A fitted model's guesses for possibly hypothetical materials (not first-principles results).

Crystal & Symmetry & System & Functional & Result \\
\hline
ScHfGe & P1 & (111) surface & ML-r²SCAN & work function 3.73 eV \\
Ba$_2$SrSi$_2$B$_6$O$_{16}$ & C2 & - & ML-HSE & estimated bandgap energy 7.00 eV \\
monolayer α-In2Se3 (octahedral In down) on Ta2Se & - & - & ML-r²SCAN+rVV10 & unrelaxed interfacial cleavage energy 0.41 J/m2 \\
MnSn2O4 & P42/mbc & (210) surface & ML-r²SCAN+rVV10 & surface energy γ 0.72 J/m2 \\